Estimates from a network trained on simulations for real and hypothetical materials (not first-principles results)

At the ML-r2SCAN+rVV10 with HSE06 band edges level, antisite phosphorus on the cesium sublattice (P_Cs) in In2ZnCsP3 in Ama2 (in the growth limit that most favours this defect) (remark: further charges may be stable) shows a charge-state 0 formation energy (EF at the VB maximum) of 2.1 eV. At the ML-r2SCAN with HSE06 band edges level, a vanadium vacancy (Vac_V) in columbite-type zinc metavanadate (in the growth limit that most favours this defect) (remark: further charges may be stable) shows a charge-state 0 formation energy (EF at the VB maximum) of 6.0 eV.